Rough figures, taken from calculations and perturbed at random

approximate HSE06 predicts that a complex of the Ga_Si substitutional defect and a single S atom replacing C at nearest-neighbour separation in 4H-SiC has an energy of the +1/0 transition above the valence band top of 2.86 eV.
approximate HSE06 predicts that a complex of Si in place of one Al atom and interstitial O in α-Al2O3 has a transition level above valence band (+2/+1) of 0.32 eV.
approximate HSE06 predicts that the Ti_Al-Zr_Al pair in wurtzite AlN (space group P63mc) has a thermodynamic +2/+1 level above the valence band of 2.92 eV.
approximate HSE06 predicts that a nearest-neighbor pair of a F_i interstitial and Mg on the Hf site in monoclinic HfO2 (remark: Mg_Hf–F_i(-1) can rearrange into a lower defect; Mg_Hf–F_i can rearrange into a lower defect) has a transition level above valence band (-1/-3) of 2.34 eV.
approximate HSE06 predicts that the first-neighbour pair formed by a single O vacancy and an empty O lattice site in rock-salt MgO has a thermodynamic charge transition level (+2/+1) from the valence band of 3.32 eV.
approximate HSE06 predicts that Ta occupying one Hf site adjacent to La substituting for Hf in HfZrO4 (space group Pc) (an ordered alloy) (remark: some electrons of La_Hf–Ta_Hf(-3) may be the host's own; some electrons of La_Hf–Ta_Hf(-4) may be the host's own) has a ε(-3/-4) referenced to the valence band edge of 5.44 eV.
approximate HSE06 predicts that a carbon atom occupying a boron site next to an extra, interstitial hydrogen atom in cubic BN has a ε(+1/0) − E_V of 2.72 eV.
approximate HSE06 gives a vacancy left by a missing N atom and P on the N sublattice side by side in wurtzite GaN (space group P63mc) an energy of the 0/-1 transition above the valence band top of 2.72 eV.